## non-crystalline Si0.65W0.24Ca0.11O0.852N0.852
ML-r²SCAN+rVV10 results
remark: a learned potential made the glass
density (d): 4.37 g cm⁻³

## Sn2GeS4 [No. 11]
ML-r²SCAN+rVV10 results
estimated E_gap: 1.37 eV

## Zr3Te [P42/n], (141) surface
ML-r²SCAN+rVV10 results
work function: 3.51 eV

## Sc6InGa5 [No. 71]
ML-DFT (r2SCAN) results
formation enthalpy: -0.61 eV per atom